ML estimates for possibly hypothetical materials

ML-r²SCAN run on cubic Ge2 In1 La5 Pt1 in Fm-3m, (3 3 1) face finished: surface formation energy = 0.84 J/m^2
ML-r²SCAN+rVV10 run on amorphous In73Ti27 oxide (remark: a learned potential made the glass) finished: elastic modulus (E) = 110 GPa
ML-r²SCAN run on tetragonal Ca2 Ga6 O12 Se1 Sr2 in I-4 finished: CBM effective mass = 0.37 m0
ML-r²SCAN+rVV10 run on P63/mmc NbSe2(0001) on Pnma Sb2Se3(100) (remark: this method failed a lab check) finished: work of interfacial separation = 0.24 J/m^2
ML-PBE0 run on Ba2AlTaO6 in Fm-3m finished: high-frequency relative permittivity = 4.07
ML-r²SCAN+rVV10 run on NiAl(110) on OsO2(110) (rutile structure) (remark: this method failed a lab check) finished: work of separation (WoS) = 2.54 J/m^2
ML-r²SCAN+rVV10 run on hexagonal P2 Ru3 Y1 in P6/mmm, (21-30) face finished: work function Φ = 4.13 eV
ML-r²SCAN+rVV10 run on amorphous In34Se61Te5 (remark: a learned potential made the glass) finished: elastic modulus (E) = 30.4 GPa